The room-temperature ML-estimated elastic stiffness c_12 of Nd0.99Sm0.01 is 21.1 GPa.
Yes — the room-temperature ML-estimated elastic stiffness constant C12 of Zn2Si is 44.5 GPa.